ML-r²SCAN predicts that a (110)-oriented surface of silver iron tin sulfide Ag2FeSnS4 in #31 (from the bulk band edges) has a VBM depth below vacuum of 5.4 eV. ML-r²SCAN gives a (11-23)-oriented surface of strontium calcium iridium oxide Sr7CaIr2O12 in #155 (from the bulk band edges) a VBM depth below vacuum of 2.7 eV. ML-HSE gives a (211)-oriented surface of beryllium molybdenum oxide Be2MoO5 in #87 (from the bulk band edges) a VBM depth below vacuum of 8.7 eV. ML-HSE predicts that VSbF10(001) surface in #2 (from the bulk band edges) has a VBM depth below vacuum of 11.8 eV. ML-r²SCAN predicts that RhCoAl2Sc2O9(100) surface in #14 (from the bulk band edges) has a VBM depth below vacuum of 5.2 eV. ML-HSE predicts that a (210)-oriented surface of indium gallium arsenide In3GaAs4 in #215 (from the bulk band edges) has a VBM depth below vacuum of 5.0 eV. ML-HSE predicts that the (110) surface of Cu2CdSiS4 in Pmn21 (from the bulk band edges) has a VBM depth below vacuum of 5.6 eV. ML-r²SCAN+U predicts that NiN2O6(11-23) surface in #148 (from the bulk band edges) has a VBM depth below vacuum of 7.9 eV. ML-HSE gives the (102) surface of GeSe2 in I-42d (from the bulk band edges) a VBM depth below vacuum of 6.3 eV. ML-HSE predicts that a (111)-oriented surface of thorium iridium antimonide ThIrSb in #216 (from the bulk band edges) has a VBM depth below vacuum of 4.3 eV. ML-HSE gives α-Zr2N2S(10-10) surface (from the bulk band edges) a VBM depth below vacuum of 6.1 eV. ML-r²SCAN+U predicts that a (10-2)-oriented surface of copper vanadium oxide CuV4O10 in #2 (from the bulk band edges) has a VBM depth below vacuum of 6.5 eV. ML-r²SCAN gives the (100) surface of Sc2ZrTaN5 in P21/m (from the bulk band edges) a VBM depth below vacuum of 4.4 eV. ML-HSE predicts that the (001) surface of SrSi2O5 in C2/c (from the bulk band edges) has a VBM depth below vacuum of 6.2 eV. ML-HSE predicts that Bi2YO4Br(110) surface in #123 (from the bulk band edges) has a VBM depth below vacuum of 6.3 eV. ML-HSE predicts that a (212)-oriented surface of cesium manganese fluoride Cs2MnF5 in #123 (from the bulk band edges) has a VBM depth below vacuum of 6.4 eV.